# Surrogate-model predictions for materials that may not exist (not calculations)

With ML-r²SCAN, quasi-harmonic to first order, we obtain for cubic MgNiAl (space group F-43m, No. 216) a direction-averaged linear expansion coefficient αL(300 K) computed with the r2SCAN functional of 13.6 10⁻⁶/K.